These calculated values have been blurred a little, so none is exact

The nearest-neighbour configuration of the F interstitial and one F atom in an interstitial position in InGaZnO4 (space group P2/m) (an ordered alloy) was studied in approximate HSE06 (remark: F_i can rearrange into a lower defect), where its binding energy (positive if they attract) (between neutral defects) equals 2.84 eV.

F on O's site next to a vacancy of Al in θ-Al2O3 was studied in approximate HSE06, where its binding energy of the complex formed via F_O(+1) + v_Al(0) → F_O–v_Al(+1) equals 0.64 eV.